Surrogate-model predictions

{"formula": "diamond-cubic Ge", "sg": "Fd-3m", "case": "F on Ge's site next to Si on Ge's site", "xc": "ML-predicted HSE06", "binding energy (positive if they attract) (F_Ge(0) + Si_Ge(0) → F_Ge–Si_Ge(0)) [eV]": 0.44}
{"formula": "4H-SiC", "sg": "#186", "case": "Be interstitial neighboring substitutional Co on the C site", "xc": "estimated HSE06", "binding energy (positive if they attract) (Co_C(+1) + Be_i(+2) → Co_C–Be_i(+3)) [eV]": 0.09}
{"formula": "zincite (ZnO)", "case": "substitutional S on the O site neighboring substitutional B on the Zn site", "xc": "surrogate HSE06", "binding energy (positive if they attract) (B_Zn(+1) + S_O(0) → B_Zn–S_O(+1)) [eV]": 0.39}
{"formula": "Si-I", "case": "Ni interstitial neighboring a Co interstitial", "xc": "ML-HSE06", "binding energy (positive if they attract) (between neutral defects) [eV]": 0.18}
{"formula": "wurtzite GaN", "sg": "#186", "case": "Fe interstitial neighboring substitutional Zr on the Ga site", "xc": "ML-estimated HSE06", "binding energy (positive if they attract) (Zr_Ga(+1) + Fe_i(+2) → Zr_Ga–Fe_i(+3)) [eV]": -0.82}
{"formula": "tetragonal ZrSiO4", "sg": "#141", "case": "substitutional Y on the Zr site neighboring substitutional Mn on the Si site", "xc": "ML-predicted HSE06", "binding energy (positive if they attract) (Fermi level at mid-gap) [eV]": -0.09}
{"formula": "alpha-quartz SiO2", "sg": "#154", "case": "substitutional Sb on the Si site neighboring substitutional F on the O site", "xc": "ML-predicted HSE06", "binding energy (positive if they attract) (F_O(+1) + Sb_Si(-1) → F_O–Sb_Si(0)) [eV]": 3.85}
{"formula": "sapphire (Al2O3)", "case": "substitutional Nb on the Al site neighboring substitutional Be on the Al site", "xc": "ML-HSE06", "binding energy (positive if they attract) (Fermi level at the valence band's top) [eV]": -0.62}
{"formula": "α-SnO", "case": "H interstitial neighboring substitutional Zr on the Sn site", "xc": "ML-predicted HSE06", "binding energy (positive if they attract) (Zr_Sn(0) + H_i(+1) → Zr_Sn–H_i(+1)) [eV]": 0.14}
{"formula": "BN", "sg": "F-43m", "case": "Ge on B's site next to Sn on B's site", "xc": "estimated HSE06", "binding energy (positive if they attract) (Ge_B(-1) + Sn_B(-1) → Ge_B–Sn_B(-2)) [eV]": 0.92}
{"formula": "wurtzite AlN", "sg": "P63mc", "case": "Ca on Al's site next to Lu on Al's site", "xc": "ML-estimated HSE06", "binding energy (positive if they attract) (Ca_Al(+1) + Lu_Al(0) → Ca_Al–Lu_Al(+1)) [eV]": 0.05}
{"formula": "HfO2", "sg": "Pca21", "case": "C on Hf's site next to interstitial Fe", "xc": "ML-predicted HSE06", "binding energy (positive if they attract) (between neutral defects) [eV]": 1.94}
{"formula": "sphalerite (ZnS)", "case": "substitutional Zr on the Zn site neighboring substitutional Al on the Zn site", "xc": "ML-HSE06", "binding energy (positive if they attract) (between neutral defects) [eV]": 0.16}
{"formula": "HfZrO4", "sg": "Pc", "case": "Al on Zr's site next to Ge on Zr's site, an ordered alloy", "xc": "surrogate HSE06", "binding energy (positive if they attract) (Al_Zr(-1) + Ge_Zr(-2) → Al_Zr–Ge_Zr(-3)) [eV]": 0.14}
{"formula": "monoclinic ZrO2", "sg": "#14", "case": "interstitial O neighboring substitutional Mg on the Zr site", "xc": "ML-HSE06", "binding energy (positive if they attract) (Mg_Zr(0) + O_i(0) → Mg_Zr–O_i(0)) [eV]": 1.25}
{"formula": "β-Ga2O3", "case": "Na interstitial neighboring substitutional Li on the Ga site", "xc": "ML-HSE06", "binding energy (positive if they attract) (Li_Ga(-2) + Na_i(+1) → Li_Ga–Na_i(-1)) [eV]": 1.63}
{"formula": "β-Si3N4", "case": "substitutional Mg on the Si site neighboring substitutional C on the N site", "xc": "ML-HSE06", "binding energy (positive if they attract) (Fermi level at the valence band's top) [eV]": 2.73}
{"formula": "zinc blende InP", "case": "Cr interstitial neighboring substitutional Cd on the In site", "xc": "ML-estimated HSE06", "binding energy (positive if they attract) (Cd_In(-1) + Cr_i(+1) → Cd_In–Cr_i(0)) [eV]": 0.55}
{"formula": "bixbyite In2O3", "sg": "Ia-3", "case": "W on In's site next to interstitial Li", "xc": "ML-estimated HSE06", "binding energy (positive if they attract) (between neutral defects) [eV]": -0.61}
{"formula": "2H-WS2", "sg": "#194", "case": "Mn interstitial neighboring substitutional Ti on the W site", "xc": "estimated HSE06", "binding energy (positive if they attract) (between neutral defects) [eV]": 3.41}
{"formula": "MgO", "sg": "Fm-3m", "case": "F on O's site next to interstitial Ni", "xc": "ML-HSE06", "binding energy (positive if they attract) (F_O(+1) + Ni_i(+2) → F_O–Ni_i(+3)) [eV]": -0.95}
{"formula": "cubic Y2O3", "case": "missing O atom neighboring substitutional Fe on the Y site", "xc": "ML-predicted HSE06", "binding energy (positive if they attract) (Fe_Y(-1) + v_O(0) → Fe_Y–v_O(-1)) [eV]": 0.71}
{"formula": "sinoite (Si2N2O)", "case": "substitutional S on the O site neighboring substitutional K on the Si site", "xc": "surrogate HSE06", "binding energy (positive if they attract) (K_Si(0) + S_O(0) → K_Si–S_O(0)) [eV]": 2.88}
{"formula": "zinc blende Si0.5Ge0.5", "case": "interstitial Ge neighboring substitutional P on the Si site, an ordered alloy", "xc": "ML-estimated HSE06", "binding energy (positive if they attract) (P_Si(+1) + Ge_i(0) + e⁻ → P_Si–Ge_i(0)) [eV]": 0.52}